* Cu6GaRuSnO4N5 (Cc): ML-HSE06 estimated band gap 0.9 eV
* triclinic CoSc₁₇Ir₆O₃₆ (P1, No. 1): ML-HSE06 estimated band gap 2.8 eV
* RbCuSe4 (Pna21): ML-DD-r2SCANH with spin-orbit coupling estimated band gap 2.0 eV
* monoclinic C₃H₁₁LiOHf (Pm, No. 6): ML-HSE06 estimated band gap 5.7 eV